Compound	Symmetry	Theory	Result
cesium thallium bromide Cs₃TlBr₄	P2/c	ML-r²SCAN+rVV10	hole eff. mass 4.7 m_0
CuHfVO4	Imma	ML-r2SCAN	hole eff. mass 4.9 m_0
calcium yttrium oxide CaY₂O₄	R3m	ML-r²SCAN+U	hole eff. mass 3.5 m_0
Sr₄HfTiSn₂O₁₂	Fm-3m	ML-r²SCAN, averaged at 300 K, over all directions	⟨mh*⟩ 1.84 m_0
potassium lithium zirconium sulfide K₃LiZr₃S₈	R-3m	ML-r2SCAN	hole eff. mass 0.88 m_0
ZrSeF₂	I4/mmm	ML-r²SCAN+rVV10	hole eff. mass 0.55 m_0
CdScO(IO₄)	Cmm2	ML-r2SCAN	hole eff. mass 3.5 m_0
CaZr₄(PO₄)₆	Pc	ML-r2SCAN	hole eff. mass 19.1 m_0
cesium rubidium plutonium oxide Cs₂Rb₃PuO₆	C2/m	ML-r2SCAN	hole eff. mass 4.5 m_0
lanthanum magnesium nitride La₅Mg₃N₇	P6₃/mmc	ML-r²SCAN, averaged at 300 K, over all directions	⟨mh*⟩ 1.33 m_0
cadmium zinc iodide Cd₂Zn₃I₈	P2₁/m	ML-r²SCAN+rVV10	hole eff. mass 1.52 m_0
sodium lanthanum palladium oxide Na₃La₃PdO₈	R-3	ML-r2SCAN	hole eff. mass 4.7 m_0
LiAg2AsO4	I4/mmm	ML-r2SCAN	hole eff. mass 1.41 m_0
C₃H₁₀I₃NO₃Pb	C2	ML-r²SCAN+U	hole eff. mass 0.67 m_0
NaGe₃As₃	Pnma	ML-r²SCAN+rVV10	hole eff. mass 0.63 m_0
Th3Mg3AlW3N13	P21	ML-r2SCAN	hole eff. mass 3.11 m_0
HfAs₂O₇	Cc	ML-r2SCAN	hole eff. mass 6.6 m_0
rubidium potassium thallium bromide Rb₂KTlBr₄	P2/m	ML-r²SCAN+rVV10	hole eff. mass 3.00 m_0
NiCoGaO4	Imma	ML-r²SCAN+U	hole eff. mass 2.47 m_0
francium iron chloride FrFe₂Cl₇	P2₁/m	ML-r²SCAN+U+rVV10	hole eff. mass 8.0 m_0
Sr2Y2NpGaN6	C2	ML-r2SCAN	hole eff. mass 5.7 m_0
H10C6BrClO4	P4/nmm	ML-r²SCAN+rVV10	hole eff. mass 5.3 m_0
Sr₂Ca₂Nd₂Cu₂O₉	C2/m	ML-r2SCAN	hole eff. mass 1.04 m_0
nickel hafnium oxide NiHf₁₅O₃₂	P1	ML-r2SCAN	hole eff. mass 5.0 m_0
Cd₃TeO₅	P-1	ML-r²SCAN+rVV10	hole eff. mass 1.80 m_0
Hf₂N₃Na	P3m1	ML-r2SCAN	hole eff. mass 0.79 m_0
C₂H₃O₇PU	P2₁/c	ML-r²SCAN+rVV10	hole eff. mass 7.6 m_0
SrY₂Si₃O₁₀	P2₁/m	ML-r2SCAN	hole eff. mass 6.6 m_0
Li₉Co₁₂Ni₄Ag₃O₃₂	P31c	ML-r²SCAN+U	hole eff. mass 6.9 m_0
potassium sodium uranium sulfide K₃NaU₃S₈	C2	ML-r2SCAN	hole eff. mass 8.9 m_0
RbSi₂O₃(AsO₄)	P4₂/m	ML-r²SCAN+rVV10	hole eff. mass 5.5 m_0
Ba₃Al₃Ga₄AgO₁₄	Pnma	ML-r2SCAN	hole eff. mass 16.4 m_0